Surrogate-model predictions

At the surrogate HSE06 level, P in place of one O atom beside substitutional Cu on the Al sublattice in α-Al2O3 (R-3c) (remark: shallow levels aren't counted) shows a -1/-2 level relative to the VBM of 4.29 eV. At the ML-predicted r2SCAN level, interstitial S atoms with charge -2 in rutile SnO2 shows a rate-limiting migration barrier of 0.56 eV. At the ML-estimated HSE06 level, C on O's site next to Li on Si's site in alpha-quartz SiO2 (remark: shallow levels aren't counted) shows a location of ε(+1/-1) above the valence band edge of 3.87 eV. At the ML-HSE06 level, interstitial Be next to interstitial Co in zinc-blende GaAs shows a binding energy when E_F lies at the valence band's top of -0.58 eV. At the surrogate HSE06 level, the interstitial Ta atom, q = +5 in ZnS (zinc-blende) shows an activation energy for migration of 1.98 eV. According to ML-estimated HSE06, Ga on Hf's site next to Sc on Hf's site in HfZrO4 (Pc) (an ordered alloy) has a binding energy (attraction positive) for Ga_Hf(0) + Sc_Hf(0) → Ga_Hf–Sc_Hf(0) of 0.82 eV. At the ML-predicted HSE06 level, a complex of a beryllium interstitial and a Li_i interstitial in bulk 2H-WSe2 (remark: shallow levels aren't counted) shows an energy of the +3/+2 transition below the conduction band bottom of 0.93 eV. According to ML-HSE06, a single N interstitial in the first coordination shell of Pd substituting for Si in diamond cubic Si (Fd-3m) has a pair binding energy (Pd_Si(-1) + N_i(0) → Pd_Si–N_i(-1)) of 1.5 eV. According to ML-estimated r2SCAN, Hf_N with a neighbouring V_N in rock-salt TiN has a kinetic barrier to long-range diffusion of 3.75 eV. According to ML-estimated HSE06, Na at an Al site next to a Cl atom at an interstitial site in w-AlN has an energy gain upon Na_Al(+1) + Cl_i(+1) → Na_Al–Cl_i(+2) of 0.82 eV. At the estimated HSE06 level, substitutional Hf on the B site in the first coordination shell of Si on the B sublattice in zinc-blende BN (remark: shallow levels aren't counted) shows a CBM-referenced depth of ε(0/-1) of 0.25 eV. According to surrogate HSE06, As substituting for Zr and one Sc atom in place of a host Zr atom on neighbouring sites in monoclinic ZrO2 has a binding energy in the neutral charge state of 3.18 eV. According to ML-predicted HSE06, the +2 state of Be_i in Y3Al5O12 (Ia-3d) (garnet) has a long-range migration barrier of 0.87 eV. At the estimated HSE06 level, a nearest-neighbor pair of an extra, interstitial beryllium atom and iodine replacing a nitrogen atom in wurtzite GaN (P63mc) (remark: shallow levels aren't counted) shows a +4/+2 level, VBM-referenced of 1.99 eV. According to estimated HSE06, O replacing a P atom paired with a W atom occupying a Ga site in cubic GaP (remark: shallow levels aren't counted) has a ε(-1/-2) referenced to the valence band edge of 2.18 eV. According to estimated HSE06, a nearest-neighbor pair of tin at a silicon site and substitutional boron on the silicon sublattice in SiGe, ordered as zinc blende (the real alloy is random) has a binding energy for B_Si(-1) + Sn_Si(0) → B_Si–Sn_Si(-1) of 0.09 eV. At the ML-estimated HSE06 level, a vacant Ga site beside Cd at a Ga site in beta-Ga2O3 (C2/m) (remark: shallow levels aren't counted) shows a transition level above valence band (0/-2) of 1.88 eV. According to ML-HSE06, an extra, interstitial C atom beside Ta at a Hf site in HfO2 (Pca21) (remark: shallow levels aren't counted) has a +1/-1 level, VBM-referenced of 3.43 eV. At the ML-estimated HSE06 level, Li migration by the vacancy mechanism in Y2O3 (Ia-3) (bixbyite, on Y's site, paired with a vacancy of Y, charge -5) shows a migration enthalpy of 1.87 eV. At the surrogate HSE06 level, the Be_Ga-Li_Ga complex in InGaZnO4 (P2/m) (an ordered alloy) (remark: shallow levels aren't counted) shows a (-1/-2) level measured from the valence band maximum of 1.41 eV. According to ML-predicted HSE06, Mo on Al's site next to interstitial N in rhombohedral LaAlO3 has a pair binding energy at total charge +6 of -1.4 eV. According to estimated HSE06, Sr on the La sublattice and substitutional Mg on the La site on neighbouring sites in A-La2O3 has a binding energy (positive if they attract) (Mg_La(-1) + Sr_La(-1) → Mg_La–Sr_La(-2)) of 0.03 eV. At the surrogate HSE06 level, the S_C-Na_i pair in 3C-SiC shows a binding energy (Fermi level at the conduction band's bottom) of -0.4 eV. According to ML-predicted r²SCAN, interstitial vanadium diffusion in zinc-blende CdTe (No. 216) (triply positive) has a migration barrier of 1.07 eV.